Surrogate-model predictions for materials that may not exist (not first-principles results).

We ran ML-DFT (r2SCAN) on ZrNiP (space group F-43m) and found that its modulus of elasticity in shear is 66 GPa.
We ran ML-DFT (r2SCAN) on Al0.61In0.16Nb0.13Ga0.1Ox glass (remark: a learned potential made the glass) and found that its static dielectric constant is 12.